These calculated values have been blurred a little, so none is exact

Hf0.5Zr0.5O2 in hafnia's polar orthorhombic form, with Hf and Zr in alternate (001) planes, Sr on the Hf site beside La in place of one Zr atom / approximate HSE06 (remark: the host may rearrange around La_Zr–Sr_Hf(+1)) / transition level above valence band (+1/0) 0.78 eV
baddeleyite-type HfO2, Nb_Hf-Zr_Hf complex / approximate HSE06 / (+1/0) level measured from the valence band maximum 4.15 eV